Calculated results with some random noise added

When migration of interstitial As in ZnTe [F-43m] (zinc-blende, charge +1) is calculated with approximate r2SCAN, the rate-limiting migration barrier (in all three dimensions) is 0.92 eV.